Learned estimates of DFT results for materials that may not exist

Calculations on K₂Au₇Cd₁₂ [P6̄, No. 174] with ML-r2SCAN yield a resistivity at 300 K of 26.8 μΩ cm. With ML-r2SCAN, we obtain for Ho2Hg3Pb3 [Pmmm] a resistivity at 300 K of 27.7 μΩ cm. Calculations on Y₁₁P₆C₂S₄ [P2₁, No. 4] with ML-r2SCAN yield a resistivity at 300 K of 67 μΩ cm. With ML-r2SCAN, we obtain for Ni₃Sb [Cmcm, No. 63] a resistivity at 300 K of 11.5 μΩ cm.